# Values estimated by a neural network for materials that may not exist (not simulated directly)

ML-r2SCAN meta-GGA gives C2GeNb5 [No. 115] a vibrational contribution to the free energy at 600 K of -82 meV/atom.